Approximate values from a learned model (not first-principles results).

bilayer VIrS4 by ML-r2SCAN+rVV10 (remark: this method failed a lab check) → work of separation 0.364 J/m²
GeTe(100) (Fm$\bar{3}$m)/ZnIn$_2$Te$_4$(100) (I$\bar{4}$) heterostructure by ML-r2SCAN+rVV10 with HSE06 band edges → valence offset (film less substrate) 1.14 eV